Estimated by a model fitted to DFT

{"compound": "wurtzite GaN", "system": "vacancy on the Ga sublattice immediately neighbouring a vacancy on the Ga sublattice", "method": "ML-HSE06", "remark": "shallow levels aren't counted", "position of the -2/-3 level above the VBM [eV]": 2.5}